Estimated by a model fitted to DFT

{"formula": "zinc-blende SiC", "case": "H–Mg defect pair (H(C)–Mg(C))", "xc": "ML-predicted HSE", "binding energy (positive if they attract) (Fermi level at the conduction band's bottom) [eV]": 0.92}